None of the values below was calculated or measured; each is a machine-learned estimate of what the named method would yield. Some random noise has been added.

As for substitutional S where Mo meets Ge(001) (remark: an idealized interface), the segregation energy per dopant atom with surrogate r2SCAN comes out at -2.67 eV.
The pair binding strength (energy by which the neutral pair lies below its separate neutral constituents) obtained with surrogate HSE06 for bixbyite Sc2O3 with an interstitial W atom sitting right next to P on the Sc sublattice is 1.6 eV.
Method: surrogate HSE06; property: pair stabilization energy (energy saved by combining two neutral defects into a neutral complex); structure: quartz-type GeO2 containing interstitial Pd and Al at an interstitial site as nearest neighbours; value: 1.8 eV.
Surrogate HSE06 predicts the neutral complex binding energy for the Pt interstitial and Mn occupying one Si site on neighbouring sites in silicon to be 3.2 eV.
In surrogate r2SCAN, the bulk-to-interface transfer energy (dopant energy at the best interface site minus that in the semiconductor) associated with one Bi atom in place of a host Ge atom where IrGe (MnP type) meets Ge(110) (remark: an idealized interface) is -1.7 eV.
For the CuAu(101)/ZnF2(110) (rutile structure) junction incorporating 8.1 atoms/nm² of B (remark: this method failed a lab check: a work of adhesion's change between two substrates), the surrogate r2SCAN+rVV10 separation energy per unit area (after relaxation, impurity kept on the side that minimizes the energy) is 0.81 J/m².
Surrogate HSE06 binding energy (cost of moving the two defects far apart, all species neutral) for a pair of adjacent defects in zinc-blende CdTe comprising one Pd atom in place of a host Cd atom and the Ti interstitial: 2.2 eV.
For a system consisting of a vacancy on the S sublattice directly beside the Co adatom in monolayer WS2, the surrogate HSE06 neutral-state binding energy is about 2.4 eV.
In this work, the segregation energy per atom (most stable interface position minus a position inside the semiconductor) for an interface between amorphous Nb2O5 and Si(001) containing Ga on a host lattice site (remark: an idealized interface; a learned potential made the glass) at the surrogate r2SCAN level is -0.5 eV.
With exchange and correlation described by surrogate HSE06, the pairing energy (isolated neutral defects minus neutral pair, positive if bound) for the 1NN complex of an interstitial Pt atom with the Hf interstitial in HfSiO4 is 3.06 eV.
